crystal, symmetry, system, method, remark, result
monolayer BiOBr/Ru(112̄0), -, -, ML-r²SCAN+rVV10 with HSE06 band edges, this method failed a lab check, electron barrier -0.5 eV
SrPbTi₂O₆, Fm3̄m, "neutral O monovacancy (V_O), O-rich", ML-r²SCAN, -, formation energy 5.0 eV
La₁₀Rh₃V₃, P6̄2m, (0001)-oriented surface, ML-r²SCAN, -, adsorption energy of CO by r2SCAN -2.7 eV
Pr₈SbBr₁₁O₈, Cmcm, 300 K, ML-r²SCAN+rVV10, -, isotopically pure lattice thermal conductivity 1.4 W/(m K)
La8Co3Ni2, C2/m, (20-1) surface, ML-r²SCAN, -, work function 2.6 eV
interface between RuZn₃ and AlGaAs₂(001), -, -, ML-r²SCAN, -, interface energy 0.9 J/m²
Tl₅Nb₄Se₈, R3m, (112̄0)-oriented surface, ML-r²SCAN+rVV10, -, work function 4.1 eV
CoIr2Te6, C2/m, (001) surface, ML-r²SCAN, -, surface energy 0.5 J/m²
Bi₄InTe₇, P3̄m1, (101̄2)-oriented surface, ML-r²SCAN+rVV10, -, work function 4.5 eV
CsAgI₂F₁₆, P1̄, -, ML-r²SCAN, -, mean electron effective mass 1.8 electron masses
AgAsOS, P2₁, -, "ML-HSE06, on the structure from r²SCANh", -, electronic permittivity in HSE06 5.2
amorphous 71.8SiO₂–28.2Al₂O₃ (mol%), -, -, ML-r²SCAN+rVV10, a learned potential made the glass, formation energy -3.0 eV/atom
amorphous As54Al46 oxynitride with 20% N, -, -, an ML model of a learned potential, -, density 3.6 g/cm³
interface between CuPd(110) and LaInO₃(001) (orthorhombic perovskite structure), -, -, ML-r²SCAN+rVV10 with HSE06 band edges, -, electron barrier 2.0 eV
Pm-3m TlCl(100) on Pm-3m MgPd(110), -, -, ML-r²SCAN+rVV10, this method failed a lab check, work of separation 0.6 J/m²
amorphous SiO₂/HfO₂ stack with an oxide layer whose cations are 50% barium and 50% strontium, -, -, ML-r²SCAN, a learned potential made the glass; this method failed a lab check; the HfO2 is largely crystalline, threshold shift -1.29 V